Surrogate-model predictions

ML-estimated HSE predicts that Ge on Ga's site next to Te on As's site in zinc-blende GaAs in F-43m (remark: shallow levels aren't counted) has a (+2/0) level relative to the valence band maximum of 1.16 eV.
ML-estimated HSE predicts that the (Naᵢ + Cu(Si)) complex in α-quartz silica (remark: shallow levels aren't counted) has a (0/−1) level relative to the valence band maximum of 2.34 eV.
surrogate HSE gives La on Sc's site next to Mn on Sc's site in cubic Sc2O3 in Ia-3 (remark: shallow levels aren't counted) a (0/−1) level relative to the valence band maximum of 2.95 eV.
ML-estimated HSE predicts that the (Si(N) + Ag(Al)) complex in wurtzite aluminum nitride (remark: shallow levels aren't counted) has a (+5/+4) level relative to the valence band maximum of 0.29 eV.
ML-HSE gives Na on Zr's site next to Y on Zr's site in monoclinic ZrO2 in P21/c (remark: shallow levels aren't counted) a (0/−1) level relative to the valence band maximum of 0.8 eV.
ML-estimated HSE predicts that C on O's site next to interstitial Fe in rutile GeO2 in P42/mnm (remark: shallow levels aren't counted) has a (+1/0) level relative to the valence band maximum of 2.21 eV.
ML-HSE predicts that the (Naᵢ + Ta(Hf)) complex in polar orthorhombic hafnium oxide in Pca2₁, orthorhombic (remark: shallow levels aren't counted) has a (−3/−4) level relative to the valence band maximum of 5.65 eV.
ML-HSE gives Li on Si's site next to Si on N's site in β-Si3N4 in P63/m (remark: shallow levels aren't counted) a (−2/−4) level relative to the valence band maximum of 5.04 eV.
ML-estimated HSE predicts that the (Fᵢ + Cd(In)) complex in bixbyite indium oxide in Ia-3, cubic (remark: shallow levels aren't counted) has a (+1/0) level relative to the valence band maximum of 0.3 eV.
ML-HSE gives F on O's site next to N on O's site in wurtzite ZnO in P63mc (remark: shallow levels aren't counted) a (+1/0) level relative to the valence band maximum of 0.9 eV.
ML-HSE predicts that the (Y(Zr) + Ag(Hf)) complex in ordered Hf₀.₅Zr₀.₅O₂ in Pc, monoclinic (an ordered alloy) (remark: shallow levels aren't counted) has a (−2/−3) level relative to the valence band maximum of 1.82 eV.
ML-HSE gives the (La(Ga) + Al(Zn)) complex in IGZO in P2/m, monoclinic (an ordered alloy) (remark: shallow levels aren't counted) a (+2/+1) level relative to the valence band maximum of 0.05 eV.
estimated HSE gives the (O(Mg) + B(Mg)) complex in rock-salt magnesium oxide (remark: shallow levels aren't counted) a (0/−1) level relative to the valence band maximum of 4.29 eV.
ML-predicted HSE gives the (Crᵢ + Beᵢ) complex in diamond-cubic germanium in Fd-3m, cubic (remark: shallow levels aren't counted) a (+1/0) level relative to the valence band maximum of 0.62 eV.
estimated HSE predicts that the (Fᵢ + Co(Ge)) complex in zinc-blende Si₀.₅Ge₀.₅ (an ordered alloy) (remark: shallow levels aren't counted) has a (0/−1) level relative to the valence band maximum of 0.56 eV.
surrogate HSE gives the (Mg(Si) + F(C)) complex in 4H-silicon carbide (remark: shallow levels aren't counted) a (+1/0) level relative to the valence band maximum of 1.83 eV.
estimated HSE gives the (S(O) + C(O)) complex in cubic yttrium oxide (remark: shallow levels aren't counted) a (+1/0) level relative to the valence band maximum of 3.29 eV.
estimated HSE predicts that the (Ge(Zn) + Ga(Zn)) complex in zinc-blende ZnS (remark: shallow levels aren't counted) has a (+1/−1) level relative to the valence band maximum of 3.07 eV.
estimated HSE predicts that the (v(N) + Y(Ga)) complex in wurtzite gallium nitride (remark: shallow levels aren't counted) has a (+3/+2) level relative to the valence band maximum of 0.33 eV.
surrogate HSE predicts that the (Beᵢ + Zr(Ga)) complex in monoclinic gallium oxide (remark: shallow levels aren't counted) has a (+3/+1) level relative to the valence band maximum of 3.6 eV.
ML-predicted HSE gives the (P(N) + Mg(B)) complex in hexagonal boron nitride (remark: shallow levels aren't counted) a (+4/+3) level relative to the valence band maximum of 0.15 eV.
surrogate HSE gives the (C(O) + Be(Al)) complex in alpha-alumina (remark: shallow levels aren't counted) a (+1/−1) level relative to the valence band maximum of 3.7 eV.
estimated HSE predicts that the (Mnᵢ + Al(C)) complex in diamond (carbon) (remark: shallow levels aren't counted) has a (0/−1) level relative to the valence band maximum of 4.99 eV.
surrogate HSE gives Ga on O's site next to Y on Be's site in wurtzite BeO in P63mc (remark: shallow levels aren't counted) a (+4/+3) level relative to the valence band maximum of 1.76 eV.
estimated HSE gives the (Te(Si) + Sc(Si)) complex in diamond cubic silicon (remark: shallow levels aren't counted) a (+1/0) level relative to the valence band maximum of 1.06 eV.
ML-HSE predicts that the (Cuᵢ + S(O)) complex in hafnium silicate in I4₁/amd, tetragonal (remark: shallow levels aren't counted) has a (+2/+1) level relative to the valence band maximum of 2.33 eV.
ML-estimated HSE gives a B atom occupying a Zn lattice site paired with a Zn self-interstitial in zinc telluride (ZnTe) (remark: shallow levels aren't counted) a (+1/−1) level relative to the valence band maximum of 1.95 eV.
ML-estimated HSE gives Mo on Ga's site next to a vacancy of Ga in zinc-blende GaP in F-43m (remark: shallow levels aren't counted) a (−1/−2) level relative to the valence band maximum of 1.23 eV.